Estimated by a model fitted to DFT

| compound | system | functional | result |
|---|---|---|---|
| monoclinic ZrO2 | yttrium substituting for zirconium paired with a potassium interstitial | estimated HSE06 | neutral-state association energy 4.99 eV |
| rutile SnO2 | complex of La in place of one Sn atom and Si in place of one Sn atom | surrogate HSE06 | binding energy for La_Sn(0) + Si_Sn(+1) → La_Sn–Si_Sn(+1) 1.13 eV |
| monoclinic HfO2 | P_O-Zr_Hf complex | ML-predicted HSE06 | pair binding energy (P_O(+1) + Zr_Hf(0) → P_O–Zr_Hf(+1)) 0.08 eV |
| bixbyite In2O3 | nearest-neighbour configuration of the Na_In substitutional defect and a single Ba atom replacing In | ML-estimated HSE06 | binding energy with the Fermi level at mid-gap 0.35 eV |
| Hf0.5Zr0.5O2 in hafnia's polar orthorhombic form, with Hf and Zr in alternate (001) planes | boron replacing a zirconium atom next to a magnesium atom occupying a hafnium site | ML-estimated HSE06 | binding energy (positive if they attract) (B_Zr(0) + Mg_Hf(+1) → B_Zr–Mg_Hf(+1)) 1.63 eV |
| SiGe, ordered as zinc blende (the real alloy is random) | C on Ge's site next to P on Si's site | ML-estimated HSE06 | binding energy of the complex formed via C_Ge(0) + P_Si(+1) → C_Ge–P_Si(+1) -0.37 eV |
| wurtzite GaN | complex of Cd at a Ga site and a La atom occupying a Ga site | ML-HSE06 | binding energy (positive if they attract) (Fermi level at the valence band's top) 0.24 eV |
| zinc-blende GaP | vacant P site and interstitial Na side by side | ML-HSE06 | binding energy for all-neutral constituents 2.12 eV |